Q: What does ML-r2SCAN meta-GGA give for NaHf3N4 [R-3m]?
A: The shear modulus is 110 GPa.

Q: What does ML-r2SCAN+rVV10 with HSE06 band edges give for Cu (001) in contact with ScN (001) (rock salt type)?
A: The electron barrier is -0.18 eV.

Q: What does ML-r2SCAN meta-GGA give for a neutral O vacancy in Ra2PbZrO6 [R-3] (O-rich)?
A: The formation energy is 2.87 eV.

Q: What does ML-r2SCAN+rVV10 give for Y4GePSe2 [P2/m, #10]?
A: The predicted band gap is 0.00 eV.

Q: What does ML-r2SCAN meta-GGA give for amorphous SiO2/HfO2 with an oxide layer of 75% Ga and 25% Ce (remark: a learned potential made the glass; this method failed a lab check; the HfO2 is largely crystalline)?
A: The threshold shift is -0.109 V.

Task: estimate the ML-r2SCAN meta-GGA result for SrIr2Pb2 intermetallic [P2_1/m, #11].
Answer: predicted band gap 0.00 eV

Task: estimate the ML-r2SCAN+rVV10 result for the hexagonal Ti3SiC2 (0001)/orthorhombic Ni2Si (101) interface (remark: this method failed a lab check).
Answer: work of separation 4.82 J/m²

Task: estimate the ML-HSE06 hybrid DFT result for non-crystalline Si21.5Sc16.3Ti2O37.9N22.3 (remark: a learned potential made the glass).
Answer: predicted gap with tail states 3.65 eV

Task: estimate the ML-r2SCAN+rVV10 with HSE06 band edges result for Cr(110) on TiO2-ended SrTiO3(001) (cubic perovskite structure).
Answer: electron barrier 0.00 eV

Q: What does ML-r2SCAN+rVV10 give for the (130) surface plane of Bi2Te2S [Imm2, #44] (from the bulk band edges)?
A: The ionization energy is 5.14 eV.

Q: What does ML-DFT (PBEsol) give for AgHg3 intermetallic [Pm-3m, #221]?
A: The phonon-limited resistivity at 300 K is 15.4 μΩ cm.

Task: estimate the ML-r2SCAN+rVV10 result for rubidium calcium lanthanum bromide (RbCaLaBr6) [P2_1/m, #11].
Answer: hole mass 3.5 m_e

Task: estimate the ML-r2SCAN+rVV10 result for non-crystalline Hf12.7Si10.3La7.8Ga4.6O64.6 (remark: a learned potential made the glass).
Answer: Young's modulus 97 GPa

Q: What does ML-DD-RSH-CAM give for an oxygen vacancy defect (Vac(O)) in strontium palladium scandium oxide (SrPdSc2O6) [P6_3/mcm, #193] (remark: further charges may be stable)?
A: The transition level above valence band (+1/0) is 2.53 eV.

Q: What does ML-r2SCAN meta-GGA give for chromium in nickel at 550 K?
A: The free energy of segregation to grain boundaries is -0.18 eV.

Task: estimate the ML-r2SCAN meta-GGA result for crystalline W3Pt on amorphous Al2O3 (remark: a learned potential made the glass).
Answer: unrelaxed work of separation 2.54 J/m²

Q: What does ML-HSE06 hybrid DFT give for La3Cu2Ga [Cmmm]?
A: The predicted band gap is 0.00 eV.

Task: estimate the ML-r2SCAN+rVV10 result for Rb2TiO3 [Cmcm].
Answer: electron effective mass 1.62 electron masses

Q: What does ML-r2SCAN with HSE06 band edges give for ErSi on 3C-SiC(001) (remark: this method failed a lab check; 4f levels left out)?
A: The electron barrier is 0.50 eV.

Task: estimate the ML-r2SCAN+rVV10 with HSE06 band edges result for Be (0001) in contact with CaTiO3 (001) (orthorhombic perovskite type).
Answer: electron barrier 0.15 eV

Task: estimate the ML-r2SCAN meta-GGA result for the TaMoN/Si (111) interface, with Ca segregation.
Answer: interface energy 0.14 J/m²

Task: estimate the ML-r2SCAN+rVV10 result for copper indium tin sulfide (CuInSn3S8) [R3m, #160].
Answer: hole mass 1.48 m_e

Task: estimate the ML-HSE06 hybrid DFT result for the (20-1) surface plane of InIrSeS2 [C2/m, #12] (from the bulk band edges).
Answer: ionization energy 5.50 eV

Q: What does ML-r2SCAN+rVV10 give for monolayer MoSe2 on Bi(01-12)?
A: The unrelaxed work of separation is 0.36 J/m².